Neural-network predictions for known or invented materials (not simulated directly)

ML-r²SCAN run on CsBrF6 (R-3) finished: electron effective mass = 8.2 m0